Predictions of a model fitted to DFT for known or invented materials.

Calculations on orthorhombic zirconium monoboride (space group No. 62) with ML-r2SCAN, from the Fermi surface yield a mean plasma energy ħω_p of 4.41 eV.
Calculations on orthorhombic BaPdBi₃ (space group No. 63) with ML-r2SCAN yield a free-carrier plasma frequency of 3.66 eV.
Calculations on tetragonal Ta₃Sn₂ (space group No. 127) with ML-r2SCAN, from the Fermi surface yield a mean plasma energy ħω_p of 3.23 eV.
With ML-r2SCAN, we obtain for Ca6MgCu22 (space group P4/mmm) a free-carrier plasma frequency of 5.05 eV.
With ML-r2SCAN, we obtain for rhombohedral Ca₂Ni₄AuAs₃ (space group No. 146) a free-carrier plasma frequency of 3.18 eV.
With ML-r2SCAN, we obtain for tetragonal La₂Ir₄GaSb₃ (space group No. 115) a free-carrier plasma frequency of 3.40 eV.
Calculations on trigonal Ba₂YNi₃Zn₄ (space group No. 162) with ML-r2SCAN yield a free-carrier plasma frequency of 3.57 eV.
Calculations on trigonal Sr₃Ca₉Zr₈Sc₄Si₃₆ (space group No. 164) with ML-r2SCAN yield a free-carrier plasma frequency of 2.24 eV.
Calculations on tetragonal BaMgBi₂Al (space group No. 119) with ML-r2SCAN yield a free-carrier plasma frequency of 3.43 eV.
With ML-r2SCAN, we obtain for orthorhombic ScPd₃ (space group No. 59) a free-carrier plasma frequency of 3.98 eV.
With ML-r2SCAN, we obtain for Sr2PdFe3Co4 (space group P-4m2) a free-carrier plasma frequency of 3.35 eV.
With ML-r2SCAN, we obtain for tetragonal MnFe₂CuIrPd₃ (space group No. 123) a free-carrier plasma frequency of 4.15 eV.